Rough figures, taken from calculations and perturbed at random

With approximate DFT-HSE06, we obtain for the complex formed by C substituting for Ga and Mn substituting for Ga in gallium mononitride a transition level above valence band (+3/+2) of 0.31 eV. Calculations on the complex formed by Li substituting for Al and Zn substituting for Al in aluminium nitride with approximate DFT-HSE06 yield a transition level above valence band (-2/-3) of 2.37 eV. With approximate DFT-HSE06, we obtain for the complex formed by Ag substituting for Zn and Al substituting for Zn in zinc monoxide a binding energy (positive if they attract) (Ag_Zn(0) + Al_Zn(+1) → Ag_Zn–Al_Zn(+1)) of 0 eV. With approximate DFT-HSE06, we obtain for the complex formed by N substituting for O and P substituting for Si in α-quartz silicon(IV) oxide [P3$_2$21, #154] (remark: the host may rearrange around N_O–P_Si(-2)) a binding energy (positive if they attract) (N_O(-1) + P_Si(-1) → N_O–P_Si(-2)) of 0.2 eV. With approximate DFT-HSE06, we obtain for the complex formed by substitutional Be and substitutional N in diamond (carbon) a binding energy (positive if they attract) (between neutral defects) of 5.6 eV. With approximate DFT-HSE06, we obtain for the complex formed by an As antisite on the Ga site and a Ga antisite on the As site in gallium monoarsenide a transition level above valence band (+1/0) of 0.3 eV. Calculations on the complex formed by H at an interstitial site and a native O interstitial in baddeleyite-type hafnium(IV) oxide with approximate DFT-HSE06 yield a binding energy (positive if they attract) (H_i(+1) + O_i(0) → H_i–O_i(+1)) of 0.19 eV. With approximate DFT-HSE06, we obtain for the complex formed by Ga substituting for Zr and N substituting for O in m-zirconium(IV) oxide (remark: the host may rearrange around N_O(+3)) a binding energy (positive if they attract) (Ga_Zr(-1) + N_O(+3) → Ga_Zr–N_O(+2)) of 2.98 eV. Calculations on the complex formed by H at an interstitial site and H at an interstitial site in tetragonal germanium(IV) oxide with approximate DFT-HSE06 yield a binding energy (positive if they attract) (Fermi level at mid-gap) of -0.44 eV. Calculations on Ge on Al's site next to Ti on Al's site in α-Al2O3 [R-3c] with approximate DFT-HSE06 yield a transition level above valence band (+2/+1) of 3.66 eV. With approximate DFT-r2SCAN, we obtain for N migration by the vacancy mechanism in BeO [P63mc] (wurtzite, on O's site, paired with a vacancy of O, charge +1) a migration barrier (within the (0 0 1) plane) of 2.59 eV. Calculations on vacancy-assisted diffusion of substitutional Al on Cu sites in copper with approximate DFT-r2SCAN yield a migration barrier (in all three dimensions) of 0.56 eV.